ML-r2SCAN predicts that Li11Y2AlO10 (P212121) (at 300 K) has an isotopically pure lattice thermal conductivity of 3 W/(m K). ML-HSE06+D3 gives Ge2In3Rb3Se11 (P1) a predicted band gap of 2.5 eV. ML-r2SCAN predicts that Ag48AsBiS28Sn (R-3) has a hole mass of 2.4 m_e. ML-r2SCAN predicts that Ca12O36Sn6TiZr5 (P-3m1) has an electronic permittivity of 4.0. ML-r2SCAN+rVV10 predicts that amorphous C58B42 at 3.042 g/cm³ (remark: a learned potential made the glass) has a formation energy of 0.5 eV/atom. ML-r2SCAN predicts that the Ag_Li–Li_Ag double antisite in Ag5GaLi2 (Pbam) (charge: 0) has an energy to exchange two nearby atoms of 0.1 eV. ML-r2SCAN+rVV10 with HSE06 band edges predicts that monolayer WSSe (Se side down) on Al(110) (remark: this method failed a lab check) has an electron barrier of 0.7 eV. ML-r2SCAN+rVV10 gives Cmcm NiB(110) on Fm-3m LaMg3(110), fit 4 (remark: this method failed a lab check) a work of separation of 3.0 J/m².